According to an ML model of the study of a defect (r2SCAN, against HSE06's band edges), interstitial N in SrCaZn2As3 in C2/m (remark: further charges may be stable) has a mid-gap defect formation energy in the most favourable chemical-potential limit of 2.5 eV.